Estimated by a model fitted to DFT

According to surrogate HSE06, the C vacancy next to a Li atom at an interstitial site in 4H-SiC has a complex binding energy for total charge +1 of 1.48 eV.
At the surrogate HSE06 level, substitutional Nb on the La sublattice next to a Ni atom occupying a La site in rhombohedral LaAlO3 (space group R-3c) shows a neutral binding energy of 3.44 eV.
At the ML-estimated HSE06 level, a complex of Sr replacing a Zr atom and substitutional Ti on the Hf sublattice in HfZrO4 (space group Pc) (an ordered alloy) shows a binding energy (positive if they attract) (Fermi level at the host's own trapped hole's level) of 0.14 eV.
According to ML-predicted HSE06, Na at a site normally held by Ga and one F atom in place of a host N atom on neighbouring sites in wurtzite GaN has a binding energy (positive if they attract) (F_N(+2) + Na_Ga(-2) → F_N–Na_Ga(0)) of 2.99 eV.
At the estimated HSE06 level, a single Be atom replacing W as a nearest neighbour of substitutional Nb on the W site in 2H-WS2 shows a charge-conserving binding energy for Be_W(-2) + Nb_W(-1) → Be_W–Nb_W(-3) of -1.07 eV.
According to ML-estimated HSE06, F on O's site next to Sn on Al's site in α-Al2O3 has a stabilization energy of the pair in F_O(-1) + Sn_Al(-1) + 2 e⁻ → F_O–Sn_Al(-4) of 2.16 eV.
At the ML-HSE06 level, the H_i defect in the first coordination shell of a single Br atom replacing Te in zinc-blende CdTe (space group F-43m) shows a pair binding energy for a Fermi level at the conduction band's bottom of 0.88 eV.
According to estimated HSE06, the F_O-Si_O pair in β-Ga2O3 (space group C2/m) has a binding energy for E_F pinned at the conduction band's bottom of 1.34 eV.
According to estimated HSE06, a complex of Sn at a Ga site and Sn replacing a Zn atom in crystalline InGaZnO4, with Ga and Zn ordered in rows has a binding energy for E_F pinned at mid-gap of -0.66 eV.
According to ML-predicted HSE06, a nearest-neighbor pair of a Na atom at an interstitial site and Ca at an Al site in w-AlN has a pair binding energy (Ca_Al(-1) + Na_i(+1) → Ca_Al–Na_i(0)) of 0.79 eV.
At the ML-predicted HSE06 level, an yttrium atom occupying a gallium site next to a vacancy on the arsenic site in zinc-blende GaAs (space group F-43m) shows a binding energy of the pair in charge state -2 of 0.86 eV.
According to ML-predicted HSE06, the La_Mg-Re_Mg pair in MgO (space group Fm-3m) has a Fermi-level-dependent binding energy at the valence band's top of -1.2 eV.
According to ML-predicted HSE06, one Ga atom in place of a host In atom and an interstitial P atom on neighbouring sites in zinc-blende InP has a binding energy for Ga_In(0) + P_i(+1) → Ga_In–P_i(+1) of 0.43 eV.
According to ML-estimated HSE06, the Sr_Si-Na_i pair in quartz (SiO2) (space group P3221) has a binding energy (positive if they attract) (Sr_Si(-2) + Na_i(+1) → Sr_Si–Na_i(-1)) of 2.69 eV.
At the estimated HSE06 level, gold on the silicon site paired with a Zn_Si substitution in silicon shows a reaction energy gain for Au_Si(0) + Zn_Si(-1) → Au_Si–Zn_Si(-1) of 1.61 eV.
According to ML-predicted HSE06, a complex of niobium substituting for hafnium and titanium replacing a hafnium atom in monoclinic HfO2 has an energy released by the reaction Nb_Hf(+1) + Ti_Hf(-1) → Nb_Hf–Ti_Hf(0) of 0.34 eV.
At the estimated HSE06 level, a complex of substitutional Re on the Hf sublattice and W replacing a Hf atom in hafnon (HfSiO4) shows an association energy for Re_Hf(+1) + W_Hf(0) → Re_Hf–W_Hf(+1) of 0.25 eV.
At the surrogate HSE06 level, the C-on-O substitution and the Cl-on-O substitution on neighbouring sites in hexagonal La2O3 (space group P-3m1) shows a Fermi-level-dependent binding energy at mid-gap of -0.08 eV.
At the surrogate HSE06 level, an interstitial Ni atom next to the Si monovacancy in zinc-blende SiGe (an ordered alloy) shows a binding energy (positive if they attract) (between neutral defects) of 1.15 eV.
At the ML-estimated HSE06 level, the nearest-neighbour configuration of Mg substituting for Zn and a single La atom replacing Zn in zincite (ZnO) shows a binding energy associated with La_Zn(+1) + Mg_Zn(0) → La_Zn–Mg_Zn(+1) of 0.02 eV.
According to ML-estimated HSE06, N on O's site next to interstitial K in quartz-type GeO2 has a binding energy (positive if they attract) (between neutral defects) of 3.13 eV.
According to ML-estimated HSE06, the P-on-O substitution with Fe at an interstitial site as its nearest neighbour in cubic Sc2O3 (space group Ia-3) has a binding energy with the Fermi level at the conduction band's bottom of 0.44 eV.
At the surrogate HSE06 level, a complex of a B_Sr substitution and a Si atom occupying a Sr site in tetragonal SrTiO3 (space group I4/mcm) shows a complex binding energy with E_F at the conduction band's bottom of 0.55 eV.
At the surrogate HSE06 level, a S atom occupying a Ge site paired with a Li interstitial in germanium shows a binding energy (positive if they attract) (Fermi level at mid-gap) of 0.53 eV.
According to ML-predicted HSE06, one Na atom in an interstitial position and the H interstitial on neighbouring sites in zinc-blende GaP has a binding energy of the pair in charge state +2 of -0.25 eV.
At the ML-HSE06 level, the As_C-K_i complex in C (space group Fd-3m) shows a binding energy (positive if they attract) (Fermi level at the valence band's top) of -1.36 eV.
According to surrogate HSE06, Ti in place of one In atom beside substitutional Fe on the In sublattice in CuAu-I ordered InGaAs2 (space group P-4m2) (an ordered alloy) has a neutral-state association energy of 0.53 eV.
According to ML-predicted HSE06, substitutional Be on the Al site in the first coordination shell of an extra Ni atom between lattice sites in zinc-blende AlAs has a neutral binding energy of 1.22 eV.